ML estimates for known or invented materials:

Ca3Ga5 (Pnma) | ML-DFT-r2SCAN | plasma frequency 2.49 eV
Rb2Nb9Ag10Se22 (Pbcn) | ML-DFT-r2SCAN | plasma frequency 1.17 eV
SrIn5 (Cmcm) | ML-DFT-r2SCAN | plasma frequency 4.66 eV
Re5RuB2 (Amm2) | ML-DFT-r2SCAN | plasma frequency 4.51 eV
Hf2Zn5Fe2Sn7Ir4 (P4/m) | ML-DFT-r2SCAN | plasma frequency 2.04 eV
YZn3Co4Ag3O (Imma) | ML-DFT-r2SCAN | plasma frequency 3.23 eV
Hf6Zr3Pd8Pt9Rh4 (Pnma) | ML-DFT-r2SCAN | plasma frequency 2.21 eV
Y5Al3C4 (P4/mbm) | ML-r2SCAN, from the Fermi surface | mean plasma frequency 2.08 eV
BaCuSn2 (Cmmm) | ML-DFT-r2SCAN | plasma frequency 4.11 eV
Mg2Ag5Ti5 (P63/mcm) | ML-DFT-r2SCAN | plasma frequency 2.11 eV
BaNi (R-3m) | ML-r2SCAN+rVV10 | plasma frequency 2.33 eV
Sr2Pd3AuTi4 (P-4m2) | ML-DFT-r2SCAN | plasma frequency 2.37 eV
Zr6AlAs2 (P-62m) | ML-DFT-r2SCAN | plasma frequency 2.11 eV
Ba2SiPd (Amm2) | ML-DFT-r2SCAN | plasma frequency 1.96 eV
ZnSb4Te7 (P-3m1) | ML-r2SCAN+rVV10 | plasma frequency 0.64 eV
Zr6GaBi (R-3m) | ML-DFT-r2SCAN | plasma frequency 3.14 eV
IrCu4 (C2/m) | ML-DFT-r2SCAN | plasma frequency 4.87 eV
HfNi9Zn2 (P4/mmm) | ML-DFT-r2SCAN | plasma frequency 3.45 eV
Sc11Ga6AsRh (C2) | ML-DFT-r2SCAN | plasma frequency 1.29 eV
SnPo (Pa-3) | ML-DFT-r2SCAN | plasma frequency 1.40 eV
YCuNiGe (P-43m) | ML-DFT-r2SCAN | plasma frequency 3.73 eV
Sm2Zn2Ni3Pd2 (C2) | ML-DFT-r2SCAN | plasma energy in r2SCAN 3.17 eV
Ca2Ag2Sn (C2/c) | ML-DFT-r2SCAN | plasma frequency 2.05 eV
La2Co4ZnIn3 (P-4m2) | ML-DFT-r2SCAN | plasma frequency 1.97 eV
Zr2CuZn2 (C2/m) | ML-DFT-r2SCAN | plasma frequency 3.01 eV
Zr2Ni5Rh (Amm2) | ML-DFT-r2SCAN | plasma frequency 2.98 eV
Zr8ZnIn3Ru4 (R-3m) | ML-DFT-r2SCAN | plasma frequency 2.66 eV
YbRh2B2 (I4/mmm) | ML-DFT-r2SCAN | plasma frequency 3.32 eV
Tl4CaCdO8 (R3m) | ML-DFT-r2SCAN | plasma frequency 0.71 eV
Ca2Ir2Sn2N (C2/m) | ML-DFT-r2SCAN | plasma frequency 3.56 eV
Zr26VIn15SiN37 (Pmmm) | ML-DFT-r2SCAN | plasma frequency 2.31 eV
NiNaS (P213) | ML-DFT-r2SCAN | plasma frequency 1.27 eV